Rough figures, taken from calculations and perturbed at random

With approximate hybrid DFT (HSE06), we obtain for the complex formed by a vacancy on the O sublattice and a N substitutional on O in ferroelectric orthorhombic HfO$_2$ (remark: a level of N_O–v_O may be missing) an association energy for N$_{O}$′ + V$_{O}^{••}$ → (N$_{O}$-V$_{O}$)$^{•}$ (isolated defects minus complex) of 0.47 eV. Calculations on the complex formed by substitutional In and substitutional Ge in Si with approximate hybrid DFT (HSE06) (remark: Ge_Si–In_Si(0) may not be converged) yield an association energy for Fermi level at the valence band maximum (isolated defects minus complex) of -0.46 eV. With approximate hybrid DFT (HSE06), we obtain for Hf on Al's site next to Ti on Al's site in wurtzite AlN (P63mc) an association energy for Fermi level at the conduction band minimum (isolated defects minus complex) of 0.97 eV.